None of the values below was calculated or measured; each is a machine-learned estimate of what the named method would yield. Some random noise has been added.

Property: pair binding energy (neutral charge states, negative if unbound); system: the first-neighbour pair formed by the Sn_Ge substitutional defect and a single Ru interstitial in germanium; estimated HSE06 value: about 0.35 eV.
The binding energy (drop in energy from two distant neutral defects to one neutral pair) obtained with estimated HSE06 for the Ca_Ge substitutional defect in the first coordination shell of a single Ca atom replacing Ge in germanium is 2.43 eV.
The neutral-state binding energy obtained with estimated HSE06 for a single vanadium interstitial in the first coordination shell of Pd on the Ge sublattice in germanium is 2.0 eV.
At the estimated HSE06 level, the binding energy (separated minus paired, all defects neutral) for interstitial Sc and substitutional W on neighbouring sites in silicon is 1.7 eV.
For a system consisting of a cluster of two Ge substituted next to a vacancy in silicon after capturing the Pd interstitial (remark: all defects neutral), the estimated HSE06 binding energy of the added interstitial is 3.50 eV.
